Values estimated by a neural network for known or invented materials.

With ML-r²SCAN+rVV10, we obtain for Bi5Cs5O4S6 (space group P2) a hole effective mass along [001] of 3.6 m_0. With ML-r²SCAN, we obtain for AlCa2CuO3S (space group P-1) a hole effective mass along [001] of 4.0 m_0. Calculations on Ba2SSe (space group R3m) with ML-r²SCAN+rVV10 yield a hole effective mass along [001] of 1.02 m_0. With ML-r²SCAN+U, we obtain for CoCu2F8 (space group I4mm) a hole effective mass along [001] of 5.2 m_0. With ML-r²SCAN+rVV10, we obtain for Na4ZrCdBr10 (space group C2) a hole effective mass along [001] of 2.91 m_0. With ML-r²SCAN, we obtain for BrC2CsFeN2 (space group I4/mmm) a hole effective mass along [001] of 2.33 m_0. Calculations on BaMg14Ni3O20Pd (space group Imma) with ML-r²SCAN+U yield a hole effective mass along [001] of 4.9 m_0. With ML-r²SCAN, we obtain for HgI6Sn (space group R-3) a hole effective mass along [001] of 1.52 m_0. With ML-r²SCAN, we obtain for Bi2O24Sb6Ti3 (space group R3) a hole effective mass along [001] of 6.9 m_0. With ML-r²SCAN, we obtain for AlBaF6Na (space group Pna21) a hole effective mass along [001] of 19.0 m_0. With ML-r²SCAN, we obtain for GaH6MgTl (space group P312) a hole effective mass along [001] of 0.45 m_0. With ML-r²SCAN, we obtain for As3Ir2O22Sr10 (space group R-3) a hole effective mass along [001] of 11.6 m_0. With ML-r²SCAN, we obtain for Rb2ZnSiSe2S2 (space group C2) a hole effective mass along [001] of 2.58 m_0. Calculations on Ca2ScGaO5 (space group Cmc21) with ML-r²SCAN yield a hole effective mass along [001] of 2.71 m_0. With ML-r²SCAN, we obtain for GeO8WY2 (space group I-4) a hole effective mass along [001] of 12.6 m_0. With ML-r²SCAN+U, we obtain for CoO12P4Rb2 (space group P21/c) a hole effective mass along [001] of 12.7 m_0.